At the ML-r2SCAN+rVV10 level, a-Si<sub>0.46</sub>Zn<sub>0.33</sub>Ba<sub>0.21</sub>O<sub>1.46</sub> (remark: a learned potential made the glass) shows a formation energy per atom (E<sub>form</sub>) of -2.70 eV/atom. According to ML-PBEsol, rhombohedral AuZn<sub>8</sub>Ga<sub>2</sub> (R3c) has a bulk elastic modulus of 86 GPa. At the ML-r²SCAN level, cubic Y<sub>3</sub>Au<sub>3</sub>Sb<sub>4</sub> (I-43d) shows a conduction-band effective mass of 0.277 m₀. At the ML-r²SCAN level, the (01-12) facet of trigonal BaCaTh<sub>2</sub>O<sub>6</sub> (P-3m1) shows an ionization potential (IP) of 4.57 eV. According to ML-r²SCAN, the TiRu/diamond(100) interface has an interfacial energy of 3.78 J m⁻². According to ML-HSE06 + spin-orbit coupling, In0.5625Ga0.4375As0.0625P0.9375/Al0.875Ga0.125As on GaAs(001) (remark: this method failed a lab check) has a valence band lineup (In<sub>0.5625</sub>Ga<sub>0.4375</sub>As<sub>0.0625</sub>P<sub>0.9375</sub> measured from Al<sub>0.875</sub>Ga<sub>0.125</sub>As) of 0.08 eV. According to ML-RPBE, the (10-10) facet of trigonal Y<sub>2</sub>Rh<sub>12</sub>Si<sub>7</sub> (P-3) has a S adsorption energy (RPBE) of -2.00 eV. At the ML-r2SCAN+rVV10 level, amorphous Si78H16Ta6 at 2.079 g/cm³ (remark: a learned potential made the glass) shows an elastic modulus of 91 GPa. According to ML-r2SCAN with HSE06 band edges, the Ge<sub>i</sub> defect in monoclinic GeTeSe<sub>4</sub> (P2<sub>1</sub>/m) (in the growth environment that most promotes this defect) (remark: further charges may be stable) has a midgap formation energy of 0.87 eV. According to ML-r2SCAN+rVV10, orthorhombic Ba<sub>2</sub>AgUS<sub>5</sub> (Cmc2<sub>1</sub>) has a hole effective mass of 2.07 m₀. According to ML-r2SCAN+D3, a-Se<sub>0.67</sub>Te<sub>0.21</sub>Ge<sub>0.12</sub> (remark: a learned potential made the glass) has a formation energy per atom (ΔE<sub>f</sub>) of 0.00 eV/atom. At the ML-r²SCAN level, rhombohedral Hf<sub>2</sub>Pb<sub>2</sub>C (R-3m) shows a shear elastic modulus of 36.5 GPa.